Estimates, from a fitted model

Columns: ML-estimated thermal conductivity k [W m⁻¹ K⁻¹]; ML-estimated thermal expansion coefficient [10⁻⁶/K]
Ge$_{1.84}$Cu$_{0.16}$O$_{3}$ 4.24, 9.8
VGaO$_{4}$ (C2/m, No. 12) 3.00, 7.5
B$_{7}$H$_{7}$Br$_{5}$Ru 1.91, 30.2
Cu$_{8}$SnS$_{6}$ 0.96, 14.8
TbLuO$_{3}$ 2.62, 8.3
Ti2O 27.6, 9.6
TmTeAs 1.77, 13.5
SrMnN$_{3}$ 4.48, 15.9